Estimates for ideal, clean interfaces

Crystal & Functional & Work of separation [J/m2] \\
\hline
Pm$\bar{3}$m PrMg(110) on an Im$\bar{3}$m lithium(110) substrate & surrogate r2SCAN+rVV10 & 1.2 \\
P-3m1 Ti2O(10-10) on I4/mcm Hf2Si(211) & surrogate r2SCAN+rVV10 & 4.3 \\
Fd$\bar{3}$m HfW$_{2}$(100) on a Fm$\bar{3}$m zirconium dodecaboride (100) substrate & surrogate r2SCAN+rVV10 & 6.3 \\
P6$_{3}$/mmc rhenium(10$\bar{1}$0) on an Aem2 Ta$_{3}$S$_{2}$(010) substrate & surrogate r2SCAN+rVV10 & 2 \\